Machine-learning estimates, not calculations

When an yttrium–copper defect pair (Y(Hf)–Cu(Hf)) in monoclinic hafnium oxide [P21/c] is calculated with ML-HSE06 (remark: shallow levels aren't counted), the (+/0) thermodynamic transition level above the valence band edge is 0.42 eV.

When a fluorine–bromine defect pair (F(i)–Br(Si)) in 4H-silicon carbide [P63mc] is calculated with ML-HSE06, the E_b (isolated defects minus complex) for (Br(Si)-F(i))^2+ from Br(Si)^3+ + F(i)^- is 2.51 eV.